BaSr5Sn3 in P63/mcm / ML-r²SCAN / product of resistivity and electron mean free path along the least favourable axis: 564 ×10⁻¹⁶ Ω m²